Rough figures, taken from calculations and perturbed at random.

With approximate PBE0, the binding energy of the complex for (O$_{i}$-O$_{i}$)[-2] formed from O$_{i}$[-1] + O$_{i}$[-1] (positive = bound) for the O-O pair (O$_{i}$–O$_{i}$) in α-quartz O$_{2}$Si is 0.74 eV.
With exchange and correlation described by approximate hybrid DFT (HSE06), the binding energy of the complex for E$_{F}$ at midgap (positive = bound) for the Sn-H pair (Sn$_{Hf}$–H$_{i}$) in monoclinic HfO$_{2}$ (P2$_{1}$/c, No. 14) is about 0.1 eV.
In approximate PBE0, the binding energy of the complex for (Al$_{Si}$-B$_{Si}$)[0] formed from Al$_{Si}$[0] + B$_{Si}$[0] (positive = bound) associated with the Al-B pair (Al$_{Si}$–B$_{Si}$) in N$_{2}$OSi$_{2}$ (Cmc2$_{1}$, No. 36) is 0.33 eV.
Property: binding energy of the complex for Fermi level at the host's own trapped hole's level (positive = bound); system: the C-Mg pair (C$_{O}$–Mg$_{Hf}$) in m-HfO$_{2}$ (remark: the host may rearrange around C_O–Mg_Hf(+4); C_O–Mg_Hf(+4) may not be converged; the host may rearrange around C_O(+6); C_O(+6) may not be converged; the host may rearrange around Mg_Hf(+2)); approximate hybrid DFT (HSE06) value: about 1.83 eV.
Within the approximate hybrid DFT (HSE06) approximation, the binding energy of the complex for E$_{F}$ at midgap (positive = bound) for Zn on In's site next to a vacancy of O in bixbyite In2O3 (Ia-3) takes the value about 1.48 eV.
The binding energy of the complex for (La$_{Hf}$-Y$_{Hf}$)[+2] formed from La$_{Hf}$[+1] + Y$_{Hf}$[+1] (positive = bound) obtained with approximate DFT (r2SCAN) for La on Hf's site next to Y on Hf's site in HfZrO4 (Pc, an ordered alloy) (remark: the host may rearrange around La_Hf–Y_Hf(+2); the host may rearrange around La_Hf(+1); the host may rearrange around Y_Hf(+1)) is 0.34 eV.
For the binding energy of the complex for (Sc$_{Si}$-O$_{i}$)[-1] formed from Sc$_{Si}$[-1] + O$_{i}$[0] (positive = bound) for Sc on Si's site next to interstitial O in 4H-SiC (P63mc), the approximate DFT (r2SCAN) value is 0.72 eV.
Next is the Y-Y pair (Y$_{Ti}$–Y$_{Ti}$) in anatase (O$_{2}$Ti) (remark: the host may rearrange around Y_Ti–Y_Ti(+1); the host may rearrange around Y_Ti(+1)), where approximate hybrid DFT (HSE06) puts the binding energy of the complex for (Y$_{Ti}$-Y$_{Ti}$)[+1] formed from Y$_{Ti}$[0] + Y$_{Ti}$[+1] (positive = bound) at 0.1 eV.
As for the O-vacancy pair (O$_{P}$–V$_{P}$) in GaP (remark: O_P–v_P(-2) can rearrange into a lower defect; O_P–v_P can rearrange into a lower defect; v_P can rearrange into a lower defect), the binding energy of the complex for (O$_{P}$-V$_{P}$)[-2] formed from O$_{P}$[-1] + V$_{P}$[-1] (positive = bound) with approximate DFT (r2SCAN) comes out at 0.37 eV.
